Values estimated by a neural network for possibly hypothetical materials.

an ML model of a dielectric-dependent hybrid + SOC predicts that KTaO3/K0.5Ag0.5Nb0.75Sb0.25O3 on La0.5Y0.5Ga0.25Sc0.75O3(001) (remark: this method failed a lab check) has a valence band discontinuity ΔE_v (positive if higher in KTaO3) of -0.28 eV.
an ML model of a dielectric-dependent hybrid + SOC predicts that β-Al1.25Ga0.75O3/β-In0.25Ga1.75O3 on β-Ga2O3(−201) (remark: this method failed a lab check) has a valence band discontinuity ΔE_v (positive if higher in β-Al1.25Ga0.75O3) of -0.40 eV.
an ML model of a dielectric-dependent hybrid + SOC predicts that the junction between Sr0.5Ca0.5Zr0.25Ti0.75O3 and KTa0.5Sb0.5O3 on a (001) AgNbO3 substrate (remark: this method failed a lab check) has a valence band discontinuity ΔE_v (positive if higher in Sr0.5Ca0.5Zr0.25Ti0.75O3) of 0.62 eV.
an ML model of a dielectric-dependent hybrid + SOC predicts that the junction between Ba0.5Sr0.5Zr0.5Sn0.5O3 and Ba0.5Pb0.5Zr0.5Hf0.5O3 on a (001) Ba0.5Pb0.5Zr0.5Hf0.5O3 substrate (remark: this method failed a lab check) has a valence band discontinuity ΔE_v (positive if higher in Ba0.5Sr0.5Zr0.5Sn0.5O3) of -0.91 eV.
an ML model of a dielectric-dependent hybrid + SOC predicts that the junction between Ca0.5Pb0.5SnO3 and BiInO3 on a (001) GdScO3 substrate (remark: this method failed a lab check) has a valence band discontinuity ΔE_v (positive if higher in Ca0.5Pb0.5SnO3) of -0.13 eV.
an ML model of a dielectric-dependent hybrid + SOC gives the junction between Sr0.5Pb0.5Hf0.25Ti0.75O3 and YGa0.5In0.5O3 on a (001) KTaO3 substrate (remark: this method failed a lab check) a valence band discontinuity ΔE_v (positive if higher in Sr0.5Pb0.5Hf0.25Ti0.75O3) of 0.99 eV.
an ML model of a dielectric-dependent hybrid + SOC gives the junction between KNbO3 and K0.5Ag0.5NbO3 on a (001) Ba0.5Sr0.5TiO3 substrate (remark: this method failed a lab check) a valence band discontinuity ΔE_v (positive if higher in KNbO3) of -0.37 eV.
an ML model of a dielectric-dependent hybrid + SOC gives the junction between Ba0.5Sr0.5Hf0.25Ge0.75O3 and LaScO3 on a (001) SrZr0.5Ti0.5O3 substrate (remark: this method failed a lab check) a valence band discontinuity ΔE_v (positive if higher in Ba0.5Sr0.5Hf0.25Ge0.75O3) of -0.03 eV.